# Predictions of a model fitted to DFT for materials that may not exist (not simulated directly)

AlGaN (Al content 18.75%)/InAlN (In content 18.75%) heterojunction on Al₀.₁₈₇₅Ga₀.₈₁₂₅N(0001); ML-HSE06 + spin-orbit coupling (remark: this method failed a lab check); conduction band step from Al₀.₁₈₇₅Ga₀.₈₁₂₅N to In₀.₁₈₇₅Al₀.₈₁₂₅N: 0.1 eV
InAlAs (In content 62.5%)/ZnSeTe (Te content 12.5%) heterojunction on Al₀.₃₇₅Ga₀.₆₂₅Sb(001); ML-HSE06 + spin-orbit coupling (remark: this method failed a lab check); conduction band step from In₀.₆₂₅Al₀.₃₇₅As to ZnSe₀.₈₇₅Te₀.₁₂₅: 0.3 eV
Al0.5Ga0.5As/HgS0.125Se0.75Te0.125 on GaP(001); ML-HSE06 + spin-orbit coupling (remark: this method failed a lab check); conduction band step from Al₀.₅Ga₀.₅As to HgS₀.₁₂₅Se₀.₇₅Te₀.₁₂₅: -1.2 eV
In₀.₂₅Al₀.₄₃₇₅Ga₀.₃₁₂₅N/InAlN (In content 31.25%) heterojunction on Al₀.₀₆₂₅Ga₀.₉₃₇₅N(0001); ML-HSE06 + spin-orbit coupling (remark: this method failed a lab check); conduction band step from In₀.₂₅Al₀.₄₃₇₅Ga₀.₃₁₂₅N to In₀.₃₁₂₅Al₀.₆₈₇₅N: 0.0 eV
AlGaN (Al content 18.75%)/In₀.₃₇₅Al₀.₅Ga₀.₁₂₅N heterojunction on GaN(0001); ML-HSE06 + spin-orbit coupling (remark: this method failed a lab check); conduction band step from Al₀.₁₈₇₅Ga₀.₈₁₂₅N to In₀.₃₇₅Al₀.₅Ga₀.₁₂₅N: -0.7 eV
GaSb/Al0.25Ga0.75Sb on AlAs0.75P0.25(001); ML-HSE06 + spin-orbit coupling (remark: this method failed a lab check); conduction band step from GaSb to Al₀.₂₅Ga₀.₇₅Sb: -0.1 eV
Al₀.₁₈₇₅Ga₀.₈₁₂₅As₀.₂₅P₀.₇₅/InAlP (In content 25%) heterojunction on GaAs(001); ML-HSE06 + spin-orbit coupling (remark: this method failed a lab check); conduction band step from Al₀.₁₈₇₅Ga₀.₈₁₂₅As₀.₂₅P₀.₇₅ to In₀.₂₅Al₀.₇₅P: -0.2 eV
In₀.₁₂₅Al₀.₄₃₇₅Ga₀.₄₃₇₅P/In₀.₂₅Al₀.₃₇₅Ga₀.₃₇₅P heterojunction on Al₀.₁₂₅Ga₀.₈₇₅P(001); ML-HSE06 + spin-orbit coupling (remark: this method failed a lab check); conduction band step from In₀.₁₂₅Al₀.₄₃₇₅Ga₀.₄₃₇₅P to In₀.₂₅Al₀.₃₇₅Ga₀.₃₇₅P: 0.0 eV